Estimated by a model fitted to DFT

Formula; Functional; Remark; Work of separation [J/m2]
cubic LaRh2(100)/cubic lithium bromide (110) interface; ML-r2SCAN+rVV10; this method failed a lab check: work of separation; 0.74
Ta-terminated tantalum nitride (0001) (tungsten carbide structure) covered by sodium(110); ML-r2SCAN+rVV10; this method has passed no lab check, and failed one on pairs that react; 1.84
hexagonal tantalum diboride (0001)/tetragonal TaMoN(001) interface; ML-r2SCAN+rVV10; -; 3.03
cubic molybdenum(110)/orthorhombic scandium(III) selenide (001) interface; ML-r2SCAN+rVV10; this method failed a lab check: work of separation; 1.84